Estimates, from a fitted model

ML-estimated polycrystalline bulk modulus [GPa]
SSb, 26.8
ZrP₄Se₂S₁₀, 13.5
MgGeAs₂ (magnesium germanium diarsenide), 63
Co2Pd, 189
LaO₄, 87
NiTe2Pd3, 124
Ca₂Se, 42.5
NdTe16F44, 19.6
CeGdO3, 137
Co2IrO4, 195
Cu₂SiO₄, 96
Na₂ScInO₄, 108
BaN, 32.2
Sr₀.₀₈Mg₁.₉₂Ge, 53
HfAl2.01H0.47S4.43F1.53, 47.7
PtWO₄, 194
EuTa2BiO8, 142
Eu₂AsI (No. 166), 31.0
Cr₂Ga₂C, 135
Ga2W, 160
Li₀.₂Mo₀.₈S₂, 58
LiAg4SbPt2O9, 98
Fe₀.₅₁Mn₀.₄₉, 135
Gd₀.₄La₀.₆H₂.₉, 69
Ca₀.₉Zn₀.₁Mn₇O₁₂ (No. 148), 188
Fe₂W₄O₁₁ (No. 14), 179
Ce3Ga, 36.9
CSSi₂, 48.8
Na(FeP₃)₄, 142
Ga₂.₇₆Zr₀.₂₄Se₄, 39.3
LiMg(GeO₃)₂, 103
MgN₂, 86